Task: estimate the ML-HSE06 result for interstitial O in NaMg6GaO8 in P4/mmm (remark: further charges may be stable).
Answer: (+1/0) defect level above the top of the valence band 0.4 eV

Q: What does ML-r2SCAN with HSE06 band edges give for the H interstitial in ScPdSb in F-43m, #216 (remark: further charges may be stable)?
A: The (+1/0) defect level above the top of the valence band is 0.1 eV.

Task: estimate the ML-DD-RSH-CAM result for an O vacancy defect in B2Po2O7 in C2/m, #12 (remark: further charges may be stable).
Answer: (+1/0) defect level above the top of the valence band 2.9 eV

Task: estimate the ML-r2SCAN with HSE06 band edges result for Sb on Ge's site in SrMn2GeS4 in P3221 (remark: further charges may be stable).
Answer: (+1/0) defect level above the top of the valence band 1.5 eV

Q: What does ML-r2SCAN with HSE06 band edges give for Ga on Sn's site in Nb2NiRuSn2 in I-42d (remark: further charges may be stable)?
A: The (+1/0) defect level above the top of the valence band is 0.1 eV.

Q: What does ML-HSE06 give for Cl on Na's site in Cs2NaAuF6 in I4/mmm (remark: further charges may be stable)?
A: The (+1/0) defect level above the top of the valence band is 1.5 eV.

Q: What does ML-DD-RSH-CAM give for an Al atom occupying a Zn lattice site in HgZnSe2 in Pna2_1, #33 (remark: further charges may be stable)?
A: The (+1/0) defect level above the top of the valence band is 1.5 eV.

Q: What does ML-HSE06 give for an O atom occupying a P lattice site in Ga7As2P5 in Pmn2_1, #31 (remark: further charges may be stable)?
A: The (+1/0) defect level above the top of the valence band is 1.1 eV.